At the ML-r2SCAN+U level, Tc2B9O22 (space group P-1, #2) shows a transverse elastic wave velocity vt of 2.65 km s⁻¹.

According to ML-r²SCAN, Pu2GaSe (space group Cmcm, #63) has a transverse elastic wave velocity vt of 1.91 km s⁻¹.

According to ML-r²SCAN, CrNiPt3 (space group C2/c, #15) has a transverse elastic wave velocity vt of 2.33 km s⁻¹.

According to ML-r²SCAN, ZnZrNi4Mg2 (space group P-6m2, #187) has a transverse elastic wave velocity vt of 2.59 km s⁻¹.

According to ML-r²SCAN, Ti6InAs2 (space group P-62m, #189) has a transverse elastic wave velocity vt of 3.13 km s⁻¹.

According to ML-r²SCAN, Ba2ZnGa6O12 (space group P-1, #2) has a transverse elastic wave velocity vt of 2.73 km s⁻¹.

According to ML-r²SCAN, W4AuIn (space group P4/mmm) has a transverse elastic wave velocity vt of 2.27 km s⁻¹.

According to ML-r2SCAN+rVV10, K4Rb2Po3O9 (space group P321) has a transverse elastic wave velocity vt of 1.67 km s⁻¹.

At the ML-r²SCAN level, Ca3SrSb2O9 (space group P-1) shows a transverse elastic wave velocity vt of 3.73 km s⁻¹.

According to ML-r2SCAN+rVV10, ZnSnSbP (space group I212121) has a transverse elastic wave velocity vt of 2.50 km s⁻¹.

At the ML-r2SCAN+rVV10 level, C16H11OI (space group P1, #1) shows a transverse elastic wave velocity vt of 1.51 km s⁻¹.

According to ML-r²SCAN, Ru2Rh2Zn3 (space group C2/m, #12) has a transverse elastic wave velocity vt of 2.65 km s⁻¹.

At the ML-r²SCAN level, Zr3Ni2Au4 (space group P-62m) shows a transverse elastic wave velocity vt of 2.16 km s⁻¹.

According to ML-r²SCAN, CsAlSe2F2 (space group P3m1, #156) has a transverse elastic wave velocity vt of 1.79 km s⁻¹.

At the ML-r²SCAN level, La2AgAuSi2 (space group P-6m2, #187) shows a transverse elastic wave velocity vt of 2.44 km s⁻¹.

According to ML-r2SCAN+U, AlMnIO6 (space group P-31c) has a transverse elastic wave velocity vt of 3.85 km s⁻¹.

According to ML-r²SCAN, LaYCo4Zr4 (space group P4/mmm, #123) has a transverse elastic wave velocity vt of 2.39 km s⁻¹.

At the ML-r²SCAN level, Mg3SnRh4 (space group P3m1, #156) shows a transverse elastic wave velocity vt of 3.02 km s⁻¹.

At the ML-r²SCAN level, Sn2Pd2Ga3 (space group C2/m, #12) shows a transverse elastic wave velocity vt of 1.86 km s⁻¹.

At the ML-r²SCAN level, Sc4IrSb (space group P21/m, #11) shows a transverse elastic wave velocity vt of 2.25 km s⁻¹.

According to ML-r²SCAN, Y3Co3Pd2Al (space group P-62m, #189) has a transverse elastic wave velocity vt of 2.24 km s⁻¹.

At the ML-r²SCAN level, KGd(SeO4)2 (space group Pbam, #55) shows a transverse elastic wave velocity vt of 2.21 km s⁻¹.

At the ML-r²SCAN level, TaAlCoZn (space group F-43m, #216) shows a transverse elastic wave velocity vt of 2.68 km s⁻¹.

According to ML-r2SCAN+rVV10, Ca3NiSe4 (space group Pmn21, #31) has a transverse elastic wave velocity vt of 2.11 km s⁻¹.

At the ML-r²SCAN level, Ga2Fe2Ir2W3 (space group Cm, #8) shows a transverse elastic wave velocity vt of 2.57 km s⁻¹.

At the ML-r²SCAN level, In3Ga4Si2 (space group P-62m, #189) shows a transverse elastic wave velocity vt of 1.41 km s⁻¹.

According to ML-r²SCAN, SrMnIrAs2 (space group I-4m2, #119) has a transverse elastic wave velocity vt of 1.82 km s⁻¹.

According to ML-r²SCAN, Ta8AlNi8Ru7Pt8 (space group Pmmm, #47) has a transverse elastic wave velocity vt of 2.83 km s⁻¹.

According to ML-r²SCAN, LuPd2 (space group I4/mmm, #139) has a transverse elastic wave velocity vt of 1.96 km s⁻¹.

At the ML-r²SCAN level, YbTiAl7AgPd (space group I4mm) shows a transverse elastic wave velocity vt of 3.34 km s⁻¹.

According to ML-r²SCAN, Ir2Ga9 (space group P21/c) has a transverse elastic wave velocity vt of 2.65 km s⁻¹.

At the ML-r²SCAN level, AgPtInO4 (space group Imma, #74) shows a transverse elastic wave velocity vt of 2.03 km s⁻¹.